# Machine-learning estimates for materials that may not exist

* monoclinic Sb7O5F11 (space group C2): ML-r2SCAN shifted to the HSE06 gap threshold energy for direct absorption of 1 per micrometer 5.1 eV
* rhombohedral NaGa3Te5 (space group R32): ML-r2SCAN+rVV10 shifted to the HSE06 gap threshold energy for direct absorption of 1 per micrometer 2.0 eV
* monoclinic Sb2O2F6 (space group P21/c): ML-r2SCAN+rVV10 shifted to the HSE06 gap threshold energy for direct absorption of 1 per micrometer 4.9 eV
* tetragonal K4Ta2TeSCl10 (space group I4mm): ML-r2SCAN+rVV10 shifted to the HSE06 gap threshold energy for direct absorption of 1 per micrometer 2.6 eV
* Pr6IrO12 (space group I-4m2): ML-r2SCAN shifted to the HSE06 gap threshold energy for direct absorption of 1 per micrometer 2.1 eV
* monoclinic RbAgBiF5 (space group C2/c): ML-r2SCAN shifted to the HSE06 gap threshold energy for direct absorption of 1 per micrometer 4.8 eV
* tetragonal BAsO4 (space group I-4): ML-r2SCAN+rVV10 shifted to the HSE06 gap threshold energy for direct absorption of 1 per micrometer 7.3 eV
* Na2SmN2O6 (space group C2/m): ML-r2SCAN+U shifted to the HSE06 gap threshold energy for direct absorption of 1 per micrometer 2.7 eV
* orthorhombic Li2MnF4 (space group Pbam): ML-r2SCAN+U shifted to the HSE06 gap threshold energy for direct absorption of 1 per micrometer 6.8 eV
* FrAg2PSe4 (space group I-42m): ML-r2SCAN+rVV10 shifted to the HSE06 gap threshold energy for direct absorption of 1 per micrometer 2.5 eV
* orthorhombic CaCoCrO4 (space group Imma): ML-r2SCAN+U shifted to the HSE06 gap threshold energy for direct absorption of 1 per micrometer 3.4 eV
* hexagonal NaCaBi (space group P-62m): ML-r2SCAN+rVV10 shifted to the HSE06 gap threshold energy for direct absorption of 1 per micrometer 0.9 eV
* BaSrF4 (space group I41/amd): ML-r2SCAN shifted to the HSE06 gap threshold energy for direct absorption of 1 per micrometer 9.1 eV
* monoclinic CsGdBeS3 (space group Pm): ML-r2SCAN+rVV10 shifted to the HSE06 gap threshold energy for direct absorption of 1 per micrometer 3.5 eV
* PaPbCl6 (space group R-3): ML-r2SCAN+rVV10 shifted to the HSE06 gap threshold energy for direct absorption of 1 per micrometer 4.6 eV
* rhombohedral CsMg(HBr2)3 (space group R-3): ML-r2SCAN shifted to the HSE06 gap threshold energy for direct absorption of 1 per micrometer 5.7 eV
* hexagonal Al2CO (space group P63mc): ML-r2SCAN+rVV10 shifted to the HSE06 gap threshold energy for direct absorption of 1 per micrometer 4.0 eV
* tetragonal Rb4Al3GaBi2H6 (space group P4/mmm): ML-r2SCAN shifted to the HSE06 gap threshold energy for direct absorption of 1 per micrometer 1.4 eV
* cubic YNiBi (space group F-43m): ML-r2SCAN shifted to the HSE06 gap threshold energy for direct absorption of 1 per micrometer 1.2 eV
* tetragonal Na3K3MnCl8 (space group I-4m2): ML-r2SCAN+U shifted to the HSE06 gap threshold energy for direct absorption of 1 per micrometer 6.2 eV
* trigonal Sr6Al3TlRhF25 (space group P-31c): ML-r2SCAN shifted to the HSE06 gap threshold energy for direct absorption of 1 per micrometer 5.3 eV
* rhombohedral YAlTeO6 (space group R3m): ML-r2SCAN shifted to the HSE06 gap threshold energy for direct absorption of 1 per micrometer 5.6 eV
* triclinic Al2Zr2O5Se2 (space group P1): ML-r2SCAN shifted to the HSE06 gap threshold energy for direct absorption of 1 per micrometer 3.2 eV
* orthorhombic NaClO4 (space group Pnma): ML-r2SCAN shifted to the HSE06 gap threshold energy for direct absorption of 1 per micrometer 9.0 eV
* Cs2B12I12 (space group R-3): ML-r2SCAN+rVV10 shifted to the HSE06 gap threshold energy for direct absorption of 1 per micrometer 3.5 eV
* hexagonal Sr2CuAgP2 (space group P-6m2): ML-r2SCAN shifted to the HSE06 gap threshold energy for direct absorption of 1 per micrometer 1.2 eV
* tetragonal Cs5Se2Br (space group I4/mcm): ML-r2SCAN shifted to the HSE06 gap + SOC threshold energy for direct absorption of 1 per micrometer 2.8 eV
* monoclinic RhP3S9 (space group Cc): ML-r2SCAN shifted to the HSE06 gap threshold energy for direct absorption of 1 per micrometer 2.4 eV
* triclinic C6H16Se2S4Nd (space group P-1): ML-r2SCAN+rVV10 shifted to the HSE06 gap threshold energy for direct absorption of 1 per micrometer 4.1 eV
* tetragonal NaAgHgI4 (space group I-4): ML-r2SCAN+rVV10 shifted to the HSE06 gap threshold energy for direct absorption of 1 per micrometer 2.7 eV
* Mg7FeO8 (space group Fm-3m): ML-r2SCAN+U shifted to the HSE06 gap threshold energy for direct absorption of 1 per micrometer 5.2 eV
* InHf3N5 (space group Cm): ML-r2SCAN shifted to the HSE06 gap threshold energy for direct absorption of 1 per micrometer 2.7 eV